These calculated values have been blurred a little, so none is exact.

With the approximate r²SCAN+rVV10 with HSE06 band edges functional, the valence-band edge of the bottom layer above that of the top layer for the CdI₂/MoSSe vdW heterojunction (remark: this method failed a lab check: barrier for holes) works out to about 0.92 eV.
System: the YOI/MoTe₂ vdW heterojunction (remark: this method failed a lab check: barrier for holes); functional: approximate r²SCAN+rVV10 with HSE06 band edges; valence-band edge of the bottom layer above that of the top layer: about 1.7 eV.
For GeS on HfS2 (remark: this method failed a lab check: barrier for holes), approximate r²SCAN+rVV10 with HSE06 band edges gives the valence-band edge of the bottom layer above that of the top layer as about -1.3 eV.
For reference, the approximate r²SCAN+rVV10 with HSE06 band edges valence-band edge of the bottom layer above that of the top layer for the PtTeSe/PdSe₂ vdW heterojunction (remark: this method failed a lab check: barrier for holes) is about -0.29 eV.
The predicted valence-band edge of the bottom layer above that of the top layer for the HfSSe/Mo₀.₅W₀.₅Se₂ vdW heterojunction (remark: this method failed a lab check: barrier for holes), using approximate r²SCAN+rVV10 with HSE06 band edges, is 0.64 eV.
Going by approximate r²SCAN+rVV10 with HSE06 band edges, the valence-band edge of the bottom layer above that of the top layer for the PtSeS/WS₂ vdW heterojunction (remark: this method failed a lab check: barrier for holes) should be 0.7 eV.
The short answer is that the approximate r²SCAN+rVV10 with HSE06 band edges valence-band edge of the bottom layer above that of the top layer for the InOBr/Mo₀.₅W₀.₅S₂ vdW heterojunction (remark: this method failed a lab check: barrier for holes) is 2.0 eV.
With exchange and correlation described by approximate r²SCAN+rVV10 with HSE06 band edges, the valence-band edge of the bottom layer above that of the top layer for the PtSSe/WSe₂ vdW heterojunction (remark: this method failed a lab check: barrier for holes) is 0.55 eV.
The predicted valence-band edge of the bottom layer above that of the top layer for the Mo₀.₇₅W₀.₂₅S₂/MoS₂ vdW heterojunction (remark: this method failed a lab check: barrier for holes), using approximate r²SCAN+rVV10 with HSE06 band edges, is about -0.5 eV.
Entry for the BiOCl/Mo₀.₅W₀.₅Se₂ vdW heterojunction (remark: this method failed a lab check: barrier for holes): approximate r²SCAN+rVV10 with HSE06 band edges valence-band edge of the bottom layer above that of the top layer = about 2.6 eV.
The approximate r²SCAN+rVV10 with HSE06 band edges data give the valence-band edge of the bottom layer above that of the top layer for the MgAl₂S₄/PtTeSe vdW heterojunction (remark: this method failed a lab check: barrier for holes) as 0.51 eV.
